Surrogate-model predictions

{"formula": "P21/c MoO2(010) on Fd-3m CoAl2O4(111)", "xc": "ML-estimated r2SCAN+rVV10", "remark": "this method failed a lab check: work of separation", "work of separation [J/m²]": 2.08}
{"formula": "P6/mmm ThNi2(10-10) on I41/amd TiO2(101)", "xc": "ML-estimated r2SCAN+rVV10", "remark": "this method failed a lab check: work of separation", "work of separation [J/m²]": 1.89}
{"formula": "Ru(0001) in contact with GaN(101̄0) (wurtzite type)", "xc": "ML-estimated r2SCAN+rVV10", "remark": "this method failed its lab check", "work of separation [J/m²]": 2.57}
{"formula": "cubic BaZrO₃(110) grown on cubic C(110)", "xc": "ML-estimated r2SCAN+rVV10", "work of separation [J/m²]": 1.94}
{"formula": "P63/mmc MnAs(10-10) on I4/mcm Mo5Si3(101)", "xc": "ML-estimated r2SCAN+rVV10", "work of separation [J/m²]": 2.5}
{"formula": "P63/mmc Zr(10-11) on P63/mmc MoTe2(0001)", "xc": "ML-estimated r2SCAN+rVV10", "remark": "this method failed a lab check: work of separation", "work of separation [J/m²]": 1.75}
{"formula": "orthorhombic Pd₇Se₄(110) grown on cubic DyH₂(111)", "xc": "ML-estimated r2SCAN+rVV10", "work of separation [J/m²]": 2.35}
{"formula": "tetragonal MnPd(110) grown on cementite-type Cr₃C(011)", "xc": "ML-estimated r2SCAN+rVV10", "work of separation [J/m²]": 4.13}
{"formula": "fcc Cu(111) grown on tetragonal AgGaS₂(110)", "xc": "ML-estimated r2SCAN+rVV10", "remark": "this method failed a lab check: work of separation", "work of separation [J/m²]": 1.42}
{"formula": "tetragonal Ti₅Te₄(110) grown on cubic NiMnSb(100)", "xc": "ML-estimated r2SCAN+rVV10", "work of separation [J/m²]": 1.59}
{"formula": "tetragonal NbAs(101) grown on orthorhombic CoB(001)", "xc": "ML-estimated r2SCAN+rVV10", "work of separation [J/m²]": 3.37}
{"formula": "InSe(0001) (P6₃/mmc) grown on proustite Ag₃AsS₃(112̄0)", "xc": "ML-estimated r2SCAN+rVV10", "work of separation [J/m²]": 0.28}
{"formula": "defect chalcopyrite ZnIn₂Te₄(001) grown on cubic CdS(100)", "xc": "ML-estimated r2SCAN+rVV10", "work of separation [J/m²]": 0.79}
{"formula": "Cmcm YSi(001) on Fm-3m NaBr(100)", "xc": "ML-estimated r2SCAN+rVV10", "remark": "this method failed a lab check: work of separation", "work of separation [J/m²]": 0.45}
{"formula": "P4/mmm PdHg(101) on Pna21 BeSiN2(010)", "xc": "ML-estimated r2SCAN+rVV10", "remark": "this method failed a lab check: work of separation", "work of separation [J/m²]": 1.5}
{"formula": "fcc Au(110) grown on fcc Ag(110)", "xc": "ML-estimated r2SCAN+rVV10", "work of separation [J/m²]": 2.89}
{"formula": "rhombohedral KDyS₂(101̄1) grown on orthorhombic Ca₂Sn(001)", "xc": "ML-estimated r2SCAN+rVV10", "work of separation [J/m²]": 0.92}
{"formula": "rhombohedral HgIn(011̄2) grown on trigonal SrMg₂Bi₂(101̄1)", "xc": "ML-estimated r2SCAN+rVV10", "remark": "this method failed a lab check: work of separation", "work of separation [J/m²]": 0.72}
{"formula": "Im-3m W(110) on P42/n Zr3Si(110)", "xc": "ML-estimated r2SCAN+rVV10", "work of separation [J/m²]": 4.61}
{"formula": "B2 ErMg(111) grown on tetragonal Mo₅Si₃(101)", "xc": "ML-estimated r2SCAN+rVV10", "work of separation [J/m²]": 3.43}
{"formula": "P63/mmc TiSe(10-10) on Pm-3m LaAlO3(100)", "xc": "ML-estimated r2SCAN+rVV10", "remark": "this method failed a lab check: work of separation", "work of separation [J/m²]": 1.37}
{"formula": "P63/mcm Ti5Si3(0001) on Im-3m Mo(111)", "xc": "ML-estimated r2SCAN+rVV10", "work of separation [J/m²]": 5.07}
{"formula": "hexagonal Zr(0001) grown on cubic Nb₃Ge(110)", "xc": "ML-estimated r2SCAN+rVV10", "work of separation [J/m²]": 3.88}
{"formula": "cubic HoTe(100) grown on cubic Ir₃Ge₇(100)", "xc": "ML-estimated r2SCAN+rVV10", "work of separation [J/m²]": 1.6}
{"formula": "cubic Ca₃SnO(110) grown on β-PbF₂(110)", "xc": "ML-estimated r2SCAN+rVV10", "work of separation [J/m²]": 1.7}
{"formula": "tetragonal FePt(001) grown on cubic LiBr(100)", "xc": "ML-estimated r2SCAN+rVV10", "remark": "this method failed a lab check: work of separation", "work of separation [J/m²]": 0.77}
{"formula": "β-Mo₂N(001) grown on orthorhombic VB(010)", "xc": "ML-estimated r2SCAN+rVV10", "work of separation [J/m²]": 6.55}
{"formula": "P21/c SrBiO3(011) on Pnnm RuP2(001)", "xc": "ML-estimated r2SCAN+rVV10", "work of separation [J/m²]": 1.52}
{"formula": "Fm-3m ZrC(100) on F-43m CdSe(100)", "xc": "ML-estimated r2SCAN+rVV10", "remark": "this method failed a lab check: work of separation", "work of separation [J/m²]": 0.74}
{"formula": "orthorhombic VB(111) grown on hexagonal WC(101̄0)", "xc": "ML-estimated r2SCAN+rVV10", "work of separation [J/m²]": 4.93}
{"formula": "B2 TiRe(100) grown on hexagonal Pt₂Ge(101̄0)", "xc": "ML-estimated r2SCAN+rVV10", "work of separation [J/m²]": 4.81}
{"formula": "tetragonal TaTe₄(100) grown on rhombohedral SrNiF₆(101̄0)", "xc": "ML-estimated r2SCAN+rVV10", "remark": "this method failed a lab check: work of separation", "work of separation [J/m²]": 0.58}